Machine-learning estimates

[an ML model of a learned potential] amorphous Si54Y46 oxynitride with 39% N: ρ = 4.05 g/cm^3
[an ML model of a learned potential] amorphous As12Sb17Te54S17: ρ = 5.34 g/cm^3
[an ML model of a learned potential] a-Se0.55Sc0.24As0.21: ρ = 4.25 g/cm^3
[an ML model of a learned potential] a-Se0.51Ge0.3Ga0.11Te0.08: ρ = 4.64 g/cm^3
[an ML model of a learned potential] amorphous As12Se88: ρ = 4.11 g/cm^3
[an ML model of a learned potential] amorphous S78Ta22 oxide: ρ = 3.76 g/cm^3
[an ML model of a learned potential] amorphous Ge13Sb14S73: ρ = 2.93 g/cm^3
[an ML model of a learned potential] amorphous La50Se30Sc20 oxide: ρ = 5.12 g/cm^3
[an ML model of a learned potential] amorphous Al78Ga15Sr7 oxide: ρ = 3.28 g/cm^3
[an ML model of a learned potential] a-S0.61Ga0.39: ρ = 3.27 g/cm^3
[an ML model of a learned potential] a-Si0.88Mg0.12O1.88: ρ = 2.24 g/cm^3
[an ML model of a learned potential] a-Se0.65Sb0.2Ga0.1Si0.05: ρ = 4.74 g/cm^3
[an ML model of a learned potential] amorphous aluminum silicon tantalum oxynitride (Si/(Al+Si+Ta) = 0.37, Ta/(Al+Si+Ta) = 0.12, N/(N+O) = 0.09): ρ = 3.37 g/cm^3
[an ML model of a learned potential] amorphous silicon lanthanum oxynitride (La/(Si+La) = 0.08, N/(N+O) = 0.17): ρ = 2.74 g/cm^3
[an ML model of a learned potential] amorphous Si66Sr20Al14 oxide: ρ = 2.77 g/cm^3
[an ML model of a learned potential] a-Si0.53Al0.24Sr0.23O1.65: ρ = 2.93 g/cm^3
[an ML model of a learned potential] a-Se0.65Sb0.19Ga0.16: ρ = 4.97 g/cm^3
[an ML model of a learned potential] a-Te0.46S0.31Ga0.23: ρ = 4.68 g/cm^3
[an ML model of a learned potential] amorphous silicon yttrium oxynitride (Y/(Si+Y) = 0.04, N/(N+O) = 0.37): ρ = 2.71 g/cm^3
[an ML model of a learned potential] amorphous silicon magnesium scandium oxynitride (Mg/(Si+Mg+Sc) = 0.35, Sc/(Si+Mg+Sc) = 0.24, N/(N+O) = 0.17): ρ = 3.00 g/cm^3
[an ML model of a learned potential] amorphous As50La32Mg18 oxide: ρ = 4.68 g/cm^3
[an ML model of a learned potential] amorphous Al18.2Ge14.2Ti4O63.6: ρ = 3.37 g/cm^3
[an ML model of a learned potential] amorphous magnesium silicon tantalum oxynitride (Si/(Mg+Si+Ta) = 0.29, Ta/(Mg+Si+Ta) = 0.1, N/(N+O) = 0.08): ρ = 3.62 g/cm^3
[an ML model of a learned potential] a-Si0.54Mg0.29Ta0.17O1.8: ρ = 3.50 g/cm^3
[an ML model of a learned potential] amorphous Al70Mg23Ti7 oxide: ρ = 2.95 g/cm^3
[an ML model of a learned potential] a-Ta0.6Al0.21Si0.19O2.19: ρ = 5.22 g/cm^3
[an ML model of a learned potential] amorphous tantalum aluminum oxynitride (Al/(Ta+Al) = 0.1, N/(N+O) = 0.32): ρ = 6.09 g/cm^3
[an ML model of a learned potential] amorphous aluminum silicon tantalum oxynitride (Si/(Al+Si+Ta) = 0.38, Ta/(Al+Si+Ta) = 0.06, N/(N+O) = 0.37): ρ = 3.31 g/cm^3
[an ML model of a learned potential] amorphous La76Si24 oxynitride with 10% N: ρ = 5.54 g/cm^3
[an ML model of a learned potential] a-Se0.58As0.25Si0.17: ρ = 3.62 g/cm^3
[an ML model of a learned potential] amorphous Ag63Si26Y11 oxide: ρ = 4.24 g/cm^3
[an ML model of a learned potential] a-Te0.75Ge0.18Se0.07: ρ = 5.30 g/cm^3